Within ML-r2SCAN+U, MnHgIO6 (space group #5) is found to have an energy advantage of parallel spin alignment over the best alternative arrangement of -3 meV per magnetic atom. Within ML-r2SCAN, ClSrRh2In4 (space group #38) is found to have a 400–700 nm absorption cross section per volume of a sphere in water in the small-particle limit of 22.3 μm²/μm³. Within ML-r2SCAN with HSE06 band edges, CaPb3 on Si(001), with segregated Ga (remark: this method failed a lab check) is found to have a φ_Bp of 0.75 eV. Within ML-r2SCAN+rVV10, Pm-3m TbZn(100) on P63/mmc Mg(10-11) is found to have a CPD of 0.12 eV. NiGa3ScHf9B9 (space group #194) was studied in ML-r2SCAN, where its hyperbolic bandwidth equals 0.000 eV. K3TmP2O8 (space group #23) was studied in ML-r2SCAN shifted to the HSE06 gap, where its lowest photon energy with direct absorption coefficient α_dir ≥ 10 μm⁻¹ equals 8.16 eV. Within ML-r2SCAN+rVV10 shifted to the HSE06 gap, BiBrCl6 (space group P-1) is found to have an ideal solar cell efficiency for a 0.5 μm thick absorber with direct absorption only of 1.4 %. ordered Mg0.75Zn0.25Se (100) (space group #215) (from the bulk band edges) was studied in ML-HSE06, where its E_vac − E_CBM equals 3.61 eV.